Estimates for ideal, clean interfaces

Compound  Theory  Remark  Work of separation [J/m²]
LaCu2(10-10) grown on KMgH3(110)  surrogate r2SCAN+rVV10  this method failed a lab check: work of separation  1.1
C2/c Cu6Sn5(001) on I-42m Cu2ZnGeS4(110)  surrogate r2SCAN+rVV10  this method failed a lab check: work of separation  1.5
Pt3Sn(111) coating on Y2Si2O7(111)  surrogate r2SCAN+rVV10  this method failed a lab check: a work of adhesion's change between two substrates  0.9
La2TiO5(100) grown on V2MoO8(010)  surrogate r2SCAN+rVV10  -  2.2
LaMg2(100) grown on Nb(100)  surrogate r2SCAN+rVV10  -  2.5
Fd-3m LaMg2(100) on F-43m TbNiSb(110)  surrogate r2SCAN+rVV10  this method failed a lab check: work of separation  2
Fd-3m PrMg2(100) on Fm-3m YSe(100)  surrogate r2SCAN+rVV10  -  1.1
R-3c LaAlO3(01-12) on Fd-3m MgIn2S4(100)  surrogate r2SCAN+rVV10  -  1.1
Ir2Si(010) grown on LiTl(100)  surrogate r2SCAN+rVV10  -  2.3
P63/mcm Zr5Ge3(10-10) on Cmc21 SrBi2Ta2O9(100)  surrogate r2SCAN+rVV10  this method failed a lab check: work of separation  3.8
Sn(110) grown on Rh2P(110)  surrogate r2SCAN+rVV10  -  2.4
Fddd TiGe2(111) on Pm-3m SrTiO3(100)  surrogate r2SCAN+rVV10  this method failed a lab check: work of separation  0.9
P6/mmm Li3N(11-20) on R-3m GeSb2Te4(0001)  surrogate r2SCAN+rVV10  -  0.9
TaN(11-20) [P-62m] grown on TiO2(100) [P4_2/mnm]  surrogate r2SCAN+rVV10  this method failed a lab check: work of separation  2
V(110) grown on Ge(100)  surrogate r2SCAN+rVV10  this method failed a lab check: work of separation  3
Rb2SnCl6(111) grown on GeSb2Te4(0001)  surrogate r2SCAN+rVV10  -  0.2
Ir3Ge7(110) grown on PtIn2(110)  surrogate r2SCAN+rVV10  -  2
Co2Si(101) grown on Ge4As2Te7(0001)  surrogate r2SCAN+rVV10  this method failed a lab check: work of separation  1.8
Bi2SiO5(100) grown on RbO(011)  surrogate r2SCAN+rVV10  -  0.4
V3Si(100) grown on AlTaO4(010)  surrogate r2SCAN+rVV10  this method failed a lab check: work of separation  2.2
CuMnAs(100) grown on KF(100)  surrogate r2SCAN+rVV10  this method failed a lab check: work of separation  0.5
Im-3m W(110) on P-43m Cu3TaS4(110)  surrogate r2SCAN+rVV10  this method failed a lab check: work of separation  1.9
Zr5Si3(0001) grown on KLaTe2(0001)  surrogate r2SCAN+rVV10  this method failed a lab check: work of separation  0.7
RbN3(001) grown on HgCdTe2(001) [zincblende (100)]  surrogate r2SCAN+rVV10  -  0.3
K(110) on CaMoO4(001) (scheelite structure)  surrogate r2SCAN+rVV10  this method failed a lab check: a work of adhesion's change between two substrates  0.6
MnIr(112) grown on Cu2SnTe3(121)  surrogate r2SCAN+rVV10  -  2.2
La2BiO2(103) grown on Tm(10-11)  surrogate r2SCAN+rVV10  -  2.3
Pnnm Zr2Se(100) on P6/mmm YGa2(11-20)  surrogate r2SCAN+rVV10  -  1.7
cubic GeTe(110) grown on La2O2Te(103)  surrogate r2SCAN+rVV10  -  0.5
NaI(100) grown on LaOF(001)  surrogate r2SCAN+rVV10  -  0.6
Ru(0001) grown on CuBSe2(103)  surrogate r2SCAN+rVV10  this method failed a lab check: work of separation  1.7
Be(0001) coating on IrO2(101)  surrogate r2SCAN+rVV10  this method has passed no lab check, and failed one on pairs that react  4.7